## a-AlHfYON (20.4 at.% Al, 16.2 at.% Hf, 6 at.% Y, 28.7 at.% O and 28.7 at.% N)
ML-r2SCAN with HSE06's shift results
remark: a learned potential made the glass; this method failed a lab check
estimated Tauc gap: 3.7 eV

## amorphous Ge6S66Te28
ML-r2SCAN with HSE06's shift results
remark: a learned potential made the glass; this method failed a lab check
estimated Tauc gap: 1.1 eV

## amorphous Sb24Ge76
ML-r2SCAN with HSE06's shift results
remark: a learned potential made the glass; this method failed a lab check
estimated Tauc gap: 0.3 eV

## amorphous Si93Al7 oxynitride with 22% N
ML-r2SCAN with HSE06's shift results
remark: a learned potential made the glass; this method failed a lab check
estimated Tauc gap: 5.8 eV